Output of a DFT surrogate for known or invented materials.

amorphous Ta48Si22Y15Al15 oxynitride with 17% N by an ML model of a learned potential → mass density (ρ) 5.7 g/cm3
β-AlIn0.25Ga0.75O3–β-Al1.25In0.25Ga0.5O3 heterointerface, (010) orientation, at the in-plane lattice constant of β-Ga2O3 by an ML model of a dielectric-dependent hybrid with spin–orbit coupling (remark: this method failed a lab check) → valence band offset (β-AlIn0.25Ga0.75O3 relative to β-Al1.25In0.25Ga0.5O3) 0.1 eV
YAg on Si(001), with segregated N by ML-r²SCAN with HSE06 band edges (remark: this method failed a lab check) → Schottky barrier to the conduction band 0.1 eV
PbTiO3/K0.5Ag0.5TaO3 on PrScO3(001) by an ML model of a dielectric-dependent hybrid with spin–orbit coupling (remark: this method failed a lab check) → conduction band offset (K0.5Ag0.5TaO3 relative to PbTiO3) 0.3 eV
holmium(10-10)/zinc tungstate (010) interface by ML-r²SCAN+rVV10 (remark: this method failed a lab check) → work of separation 2.9 J m-2
Au1 O9 V3 [P-1] by ML-DFT-r2SCAN → r2SCAN-calculated ε_inf 4.8
Ge(SeO3)2 [No. 205], Dy dopant on a Ge site, under the most favorable growth conditions for the defect by ML-r²SCAN with HSE06 band edges (remark: further charges may be stable) → energy of defect formation with the Fermi level at the gap centre 2.2 eV
Cl3 Cs1 Pb1 [Pnma] by ML-DFT-HSE06 → high-frequency relative permittivity 3.5
In2Pd2O5 [P42/m] by ML-DFT-r2SCAN → average linear thermal expansion coefficient at 300 K 8 ×10⁻⁶ K⁻¹
Ag2 Ge1 S2 Te1 [Imm2] by ML-G0W0 with spin-orbit coupling → predicted energy band gap 1.0 eV
bilayer NaB(OH)4 by ML-r²SCAN+rVV10 (remark: this method failed a lab check) → work of separation 0.56 J m-2
Pnma TiSi(110) on Fm-3m RbBr(110) by ML-r²SCAN+rVV10 (remark: this method failed a lab check) → work of separation 0.5 J m-2
Ag5 Au5 Rb2 [Pmmm] by ML-DFT-r2SCAN → electrical resistivity at 300 K 11 μΩ·cm
Cs2 F2 I4 Ti1 [C2/m] by ML-r²SCAN+rVV10 → heat of formation -2.1 eV atom⁻¹
YMoPdC [P-6m2] by ML-r²SCAN, quasi-harmonic to first order → direction-averaged linear expansion coefficient α_L(300 K) computed with the r2SCAN functional 8 ×10⁻⁶ K⁻¹
Co2 Pd7 Tb3 [P6_3/mmc] by ML-DFT-r2SCAN → free-carrier plasma frequency 2.4 eV